Machine-learning estimates, not calculations

Q: What does ML-estimated r²SCAN+rVV10 give for P63/mmc Mg(10-10) on P6/mmm LaGa2(10-11)?
A: The ideal work of separation (W$_{sep}$) is 1.5 J/m2.

Q: What does ML-estimated r²SCAN+rVV10 give for Fm$\bar{3}$m Al (111) grown on I$\bar{4}$2d SiO$_2$ (101) (remark: this method failed a lab check: work of separation)?
A: The ideal work of separation (W$_{sep}$) is 1.9 J/m2.

Q: What does ML-estimated r²SCAN+rVV10 give for Imm2 Cu2GeTe3(010) on R-3m Ca2AsI(10-14) (remark: this method failed a lab check: work of separation)?
A: The ideal work of separation (W$_{sep}$) is 0.6 J/m2.

Task: estimate the ML-estimated r²SCAN+rVV10 result for Pa$\bar{3}$ PdAs$_2$ (110) grown on Pm$\bar{3}$m YPt$_3$ (110).
Answer: ideal work of separation (W$_{sep}$) 3.3 J/m2

Task: estimate the ML-estimated r²SCAN+rVV10 result for Fm$\bar{3}$m Th (110) grown on Pm$\bar{3}$m ThRh$_3$ (111).
Answer: ideal work of separation (W$_{sep}$) 3.8 J/m2

Q: What does ML-estimated r²SCAN+rVV10 give for Cmcm HfSi2(001) on I4/mmm ZrH2(101)?
A: The ideal work of separation (W$_{sep}$) is 2.2 J/m2.

Task: estimate the ML-estimated r²SCAN+rVV10 result for Pm$\bar{3}$m HfRu (110) grown on Fm$\bar{3}$m Mg$_2$Si (111) (remark: this method failed a lab check: work of separation).
Answer: ideal work of separation (W$_{sep}$) 1.9 J/m2

Task: estimate the ML-estimated r²SCAN+rVV10 result for P21/c MoO2(010) on Fm-3m ThN(111).
Answer: ideal work of separation (W$_{sep}$) 3.6 J/m2

Q: What does ML-estimated r²SCAN+rVV10 give for Fm-3m YH2(111) on F-43m SiC(100) (remark: this method failed a lab check: work of separation)?
A: The ideal work of separation (W$_{sep}$) is 3.9 J/m2.

Q: What does ML-estimated r²SCAN+rVV10 give for R$\bar{3}$m RbSmO$_2$ (10$\bar{1}$4) grown on C2/c YNbO$_4$ (010)?
A: The ideal work of separation (W$_{sep}$) is 1 J/m2.

Q: What does ML-estimated r²SCAN+rVV10 give for Sr$_2$TiO$_4$ (001) with a La (001) overlayer (remark: this method failed a lab check: a work of adhesion's change between two substrates)?
A: The separation work is 1.2 J/m2.

Task: estimate the ML-estimated r²SCAN+rVV10 result for I4$_1$md TaP (001) grown on Fd$\bar{3}$m ScNi$_2$ (100).
Answer: ideal work of separation (W$_{sep}$) 4.9 J/m2

Q: What does ML-estimated r²SCAN+rVV10 give for Cmcm ScGe$_2$ (021) grown on I4/m Ga$_2$Te$_5$ (121) (remark: this method failed a lab check: work of separation)?
A: The ideal work of separation (W$_{sep}$) is 1.1 J/m2.

Task: estimate the ML-estimated r²SCAN+rVV10 result for R-3m Al4C3(0001) on Fm-3m RbF(100).
Answer: ideal work of separation (W$_{sep}$) 0.5 J/m2

Task: estimate the ML-estimated r²SCAN+rVV10 result for P4/mmm TiAl (110) grown on Fd$\bar{3}$m YNi$_2$ (110).
Answer: ideal work of separation (W$_{sep}$) 3.5 J/m2

Task: estimate the ML-estimated r²SCAN+rVV10 result for WB (112) with a V (110) overlayer (remark: this method has passed no lab check, and failed one on pairs that react).
Answer: separation work 5.5 J/m2

Task: estimate the ML-estimated r²SCAN+rVV10 result for R$\bar{3}$c Zr$_3$O (0001) grown on Fm$\bar{3}$m Co$_2$MnSi (110).
Answer: ideal work of separation (W$_{sep}$) 4.2 J/m2

Q: What does ML-estimated r²SCAN+rVV10 give for Pm$\bar{3}$m Ti$_3$AlC (100) grown on P6$_3$/mmc Zr (0001)?
A: The ideal work of separation (W$_{sep}$) is 3.9 J/m2.

Q: What does ML-estimated r²SCAN+rVV10 give for Pnma LaScO$_3$ (001) grown on Pnma PbBi$_2$S$_4$ (001)?
A: The ideal work of separation (W$_{sep}$) is 0.9 J/m2.

Q: What does ML-estimated r²SCAN+rVV10 give for I4/mmm WSi$_2$ (110) grown on I4/mmm ZrAl$_3$ (101)?
A: The ideal work of separation (W$_{sep}$) is 3.2 J/m2.

Task: estimate the ML-estimated r²SCAN+rVV10 result for P-6m2 WC(10-10) on R-3m KPrO2(10-14) (remark: this method failed a lab check: work of separation).
Answer: ideal work of separation (W$_{sep}$) 1 J/m2

Q: What does ML-estimated r²SCAN+rVV10 give for cubic Cs2PtCl6(110) on top of cubic Li2S(110)?
A: The ideal work of separation (W$_{sep}$) is 0.2 J/m2.

Task: estimate the ML-estimated r²SCAN+rVV10 result for P6$_3$/mmc La (0001) grown on Pa$\bar{3}$ RuTe$_2$ (110) (remark: this method failed a lab check: work of separation).
Answer: ideal work of separation (W$_{sep}$) 2.8 J/m2

Task: estimate the ML-estimated r²SCAN+rVV10 result for Fm$\bar{3}$m Rb$_2$O (111) grown on P$\bar{4}$m2 AlInP$_2$ (001) [zincblende (100)].
Answer: ideal work of separation (W$_{sep}$) 0.9 J/m2

Q: What does ML-estimated r²SCAN+rVV10 give for Pm$\bar{3}$m LaPd$_3$ (100) grown on Pm$\bar{3}$m YPt$_3$ (100)?
A: The ideal work of separation (W$_{sep}$) is 4.3 J/m2.

Task: estimate the ML-estimated r²SCAN+rVV10 result for Pm-3m MgAu(110) on P6/mmm HfB2(0001).
Answer: ideal work of separation (W$_{sep}$) 3.4 J/m2

Q: What does ML-estimated r²SCAN+rVV10 give for Fd$\bar{3}$m LaPt$_2$ (100) grown on Fm$\bar{3}$m CsH (100) (remark: this method failed a lab check: work of separation)?
A: The ideal work of separation (W$_{sep}$) is 1 J/m2.

Q: What does ML-estimated r²SCAN+rVV10 give for Fm$\bar{3}$m ZrB$_{12}$ (100) grown on Fm$\bar{3}$m NaF (100) (remark: this method failed a lab check: work of separation)?
A: The ideal work of separation (W$_{sep}$) is 0.5 J/m2.

Task: estimate the ML-estimated r²SCAN+rVV10 result for Bi(0001) on GeO2(101) (rutile structure) (remark: this method failed a lab check: a work of adhesion's change between two substrates).
Answer: separation work 0.5 J/m2

Task: estimate the ML-estimated r²SCAN+rVV10 result for Fm$\bar{3}$m Al (100) grown on Pnma LaLuO$_3$ (100) (remark: this method failed a lab check: work of separation).
Answer: ideal work of separation (W$_{sep}$) 1.4 J/m2

Q: What does ML-estimated r²SCAN+rVV10 give for Pm-3m NdCd(110) on Fm-3m HfC(100)?
A: The ideal work of separation (W$_{sep}$) is 2 J/m2.

Task: estimate the ML-estimated r²SCAN+rVV10 result for Fd-3m Ge(110) on Pnma YScO3(100).
Answer: ideal work of separation (W$_{sep}$) 1.3 J/m2